Estimates, from a fitted model

# ML-estimated photoelectric threshold [eV]
Zn3SbSe3 (P212121): 5.91
As2H18C6BrN: 7.05
Lu2TeO2 (I4/mmm): 5.34
AlAs0.7Sb0.3: 5.58
Y2Sn3CBr8: 5.92
PbNa5CI3N2: 5.23
Sr5Ge2N6: 3.21
Sn0.0997Ge0.8973S: 5.47
Ba3Sn3Hg6Cl4O13: 7.55
Hg3SbBr9: 7.11
Mg1.3Sn0.7N2: 5.17
Eu2S3: 4.99
Cs9As5P2: 1.97
Ce11S20: 5.28
KAg2I3: 6.20
BaEr1.8Y0.2S4: 5.62
PtBr2: 6.46
MgSe0.9Te0.1: 6.38
TeCl2: 6.64
Rb7TaAs4 (Pmn21): 2.28
Ar0.94Yb0.06: 9.69
Pd3N4: 5.43
Zn1.81Sn0.19N2: 5.56
Rb3Bi2F9: 7.51
Sr2GdCdAs3: 3.86
GeCl2: 7.17
Rb2Ag2SiS4: 4.47
TeBrF: 6.63
BaVSeF (P4/nmm): 3.90
Cs3As2I9: 5.75
Ge2SO (Pnma): 5.83
ZnH2C2N3Cl: 7.74